compound & space group & system & functional & energy to exchange two nearby atoms [eV] \\
\hline
YAu2B2C & I4/mmm & B and Au on each other's sites, charge: 0 & ML-DFT (r2SCAN) & 2.79 \\
Er2Th14Cu16IrRh7 & P-42m & Rh and Th on each other's sites, charge: 0 & ML-DFT (r2SCAN) & 2.50 \\
YCuO3 & P-4m2 & Cu and Y on each other's sites, charge: 0 & ML-r²SCAN+U & 2.87 \\
Ba8RhPt3 & R-3m & Rh and Pt on each other's sites, charge: 0 & ML-DFT (r2SCAN) & -0.03 \\
Cu3Mo & Fm-3m & Mo and Cu on each other's sites, charge: 0 & ML-DFT (r2SCAN) & 1.28 \\
SrGeTe2 & P21/c & Sr and Ge on each other's sites, charge: 0 & ML-r²SCAN+rVV10 & 1.26 \\
Ca3YB4C4 & Pmmm & C and Y on each other's sites, charge: 0 & ML-DFT (r2SCAN) & 9.00 \\
Hf3Al & Pm-3n & Al and Hf on each other's sites, charge: 0 & ML-DFT (r2SCAN) & 1.15 \\
CrMnSi4 & F222 & Si and Mn on each other's sites, charge: 0 & ML-DFT (r2SCAN) & 2.92 \\
Ca2Pd2Bi & Fdd2 & Pd and Ca on each other's sites, charge: 0 & ML-DFT (r2SCAN) & 2.16 \\
Ra3Al32Fe7Ir6 & Cmmm & Al and Fe on each other's sites, charge: 0 & ML-DFT (r2SCAN) & 1.09 \\
Sc2Si2O7 & Fd-3m & Sc and Si on each other's sites, charge: 0 & ML-DFT (r2SCAN) & 4.10 \\
Al5Ir3 & C2/c & Al and Ir on each other's sites, charge: 0 & ML-DFT (r2SCAN) & 2.18 \\
ErHf3N4 & I4/mmm & Hf and Er on each other's sites, charge: 0 & ML-DFT (r2SCAN) & -0.33 \\
NbPdGa & P-62m & Pd and Ga on each other's sites, charge: 0 & ML-DFT (r2SCAN) & 1.00 \\
V3ReC2 & P63/mmc & Re and V on each other's sites, charge: 0 & ML-DFT (r2SCAN) & 1.21 \\
CuPtIrS4 & Imma & Ir and Cu on each other's sites, charge: 0 & ML-DFT (r2SCAN) & 1.68 \\
AgSbSe2 & C2/c & Ag and Sb on each other's sites, charge: 0 & ML-r²SCAN+rVV10 & 0.77 \\
MnGa3O6 & Ibca & Ga and Mn on each other's sites, charge: 0 & ML-r²SCAN+U & 0.17 \\
CrCoAl5 & P4/mmm & Cr and Co on each other's sites, charge: 0 & ML-DFT (r2SCAN) & 0.97 \\
Ti3CoSi2C & Fd-3m & Co and Si on each other's sites, charge: 0 & ML-DFT (r2SCAN) & 2.27 \\
Sr2ZrO4 & I4/mmm & Sr and Zr on each other's sites, charge: 0 & ML-DFT (r2SCAN) & 3.53 \\
Sr2YPaO6 & P21/c & Pa and Y on each other's sites, charge: 0 & ML-DFT (r2SCAN) & 0.71 \\
BeS2 & Pnnm & Be and S on each other's sites, charge: 0 & ML-DFT (r2SCAN) & 4.64 \\
Zr3GeCN & P-3m1 & Ge and Zr on each other's sites, charge: 0 & ML-DFT (r2SCAN) & 5.28 \\
Mg2CdSb6 & I4122 & Mg and Cd on each other's sites, charge: 0 & ML-r²SCAN+rVV10 & 0.06 \\
BiCuMgS3 & P21/m & Bi and Cu on each other's sites, charge: 0 & ML-DFT (r2SCAN) & 1.82 \\
La2V3Ge4 & P21/c & V and La on each other's sites, charge: 0 & ML-DFT (r2SCAN) & 2.70 \\
Th6Ir5 & Ibam & Ir and Th on each other's sites, charge: 0 & ML-DFT (r2SCAN) & 4.05 \\
Y2Hf6V2Co11Cu & P63mc & Co and Y on each other's sites, charge: 0 & ML-DFT (r2SCAN) & 2.72 \\
IrAl3 & Pm-3m & Al and Ir on each other's sites, charge: 0 & ML-DFT (r2SCAN) & 1.62 \\
LaFeO3 & Pnma & Fe and La on each other's sites, charge: 0 & ML-DFT (r2SCAN) & 4.03 \\